Machine-learning estimates for known or invented materials:

amorphous Ga24Si4S60Te12 was studied in ML-r2SCAN+D3 (remark: a learned potential made the glass), where its formation energy per atom equals -0.42 eV atom⁻¹. non-crystalline Se0.34Sb0.29Si0.19Te0.18 was studied in ML-r2SCAN+D3 (remark: a learned potential made the glass), where its formation energy per atom equals -0.14 eV atom⁻¹.